Machine-learning estimates, not calculations

crystal; functional; remark; work of separation [J/m^2]
Fd-3m MgCu2(100) on Fm-3m TaN(100); ML-predicted r²SCAN+rVV10; -; 1.81
P6/mmm TaB2(10-11) on I-42d AgGaS2(101); ML-predicted r²SCAN+rVV10; this method failed a lab check: work of separation; 1.3
Ge₂Sb₂Te₅(0001) deposited on Cd₂GeAs₄(100); ML-predicted r²SCAN+rVV10; -; 0.4
OsSb₂(010) deposited on Te₂SO₇(010); ML-predicted r²SCAN+rVV10; -; 0.29
Pm-3m SrMg(110) on P4/nmm Ta2Se(001); ML-predicted r²SCAN+rVV10; -; 0.92
LaZn₅(101̄0) deposited on BaWO₄(001); ML-predicted r²SCAN+rVV10; this method failed a lab check: work of separation; 0.87
V₂B₃(010) deposited on Sr₄P₂O(001); ML-predicted r²SCAN+rVV10; this method failed a lab check: work of separation; 1.39
fcc Co(111) deposited on YNiSb(100); ML-predicted r²SCAN+rVV10; this method failed a lab check: work of separation; 2.28
ZrS₂(0001) deposited on SrS₂(100); ML-predicted r²SCAN+rVV10; -; 0.39
K(110) on YB-ended YB2(11−21) (aluminium diboride structure); ML-predicted r²SCAN+rVV10; this method has passed no lab check, and failed one on pairs that react; 0.87
Ca₃VN₃(100) deposited on ferroelectric orthorhombic ZrO₂(100); ML-predicted r²SCAN+rVV10; -; 1.4
Co₂FeAl(110) deposited on RuAs₂(010); ML-predicted r²SCAN+rVV10; this method failed a lab check: work of separation; 2.97